Surrogate-model predictions for real and hypothetical materials (not calculations).

ML-r2SCAN run on Cr dissolved in Pd at 600 K finished: ΔG_seg at grain boundaries = -0.06 eV
ML-HSE06 run on monoclinic Al₉Fe₂Ge₄O₂₄ (C2/m, no. 12) finished: estimated VBM–CBM gap = 1.40 eV
ML-r2SCAN run on monoclinic PdZr₂Sb (P2₁/m, no. 11) finished: ΔHf = -0.77 eV/atom
ML-r2SCAN+U run on orthorhombic Cr₂BiYO₈ (F222, no. 22) finished: ΔHf = -2.23 eV/atom
ML-r2SCAN+rVV10 run on monoclinic UTl₂KBr₈ (P2/m, no. 10) finished: effective mass of electrons = 10.0 m₀
ML-HSE06 run on tetragonal YPO₄ (I4₁/amd, no. 141), O vacancy (V_O) (remark: further charges may be stable) finished: trap level Et − Ev (0/+) = 2.67 eV
ML-r2SCAN run on monoclinic NbTa₃Sc₃Hf₉C₁₃ (C2/m, no. 12) finished: electrical resistivity at 300 K = 33.3 micro-ohm cm
ML-r2SCAN+rVV10 run on Sc6O (P-31m), (11-20) surface finished: work function φ = 3.48 eV
ML-r2SCAN+rVV10 run on Al₃Sc(111) on Sr-terminated SrMoO₃(001) (cubic perovskite structure) (remark: this method failed a lab check) finished: separation work = 1.18 J m⁻²
ML-r2SCAN+rVV10 run on triclinic CNS₃ClZnF₆ (P1̄, no. 2) finished: hole effective mass mh* = 8.4 m₀
ML-r2SCAN run on LiYCu4 (P63mc), (11-20) surface finished: surface formation energy = 1.37 J m⁻²
an ML model of a dielectric-dependent hybrid + SOC run on junction between β-AlₓIn₁₋ₓGaO₃ (x = 0.75) and β-Al₀.₅In₀.₂₅Ga₁.₂₅O₃, coherently strained to (010)-oriented β-Al₀.₅In₀.₅GaO₃ (remark: this method failed a lab check) finished: valence band step from the second layer to the first layer = -0.08 eV
ML-r2SCAN run on triclinic C₁₂H₁₈NiO₄ (P1̄, no. 2) finished: electronic part of the relative permittivity at the r²SCAN level = 2.79
ML-r2SCAN+rVV10 with HSE06 band edges run on rhombohedral BiSiTe₃ (R3̄, no. 148), substitutional I impurity at the Te site (I_Te), in the growth that favours it most (remark: further charges may be stable) finished: defect formation enthalpy with the Fermi energy at midgap = 1.13 eV
ML-r2SCAN run on (100)-oriented cubic MgNi₂Ce surface (Fm3̄m, no. 225) finished: work function φ = 3.81 eV
ML-r2SCAN+U run on orthorhombic Fe₃Cr₄Y₃Rb₂O₂₂ (Pnma, no. 62) finished: hole effective mass mh* = 8.8 m₀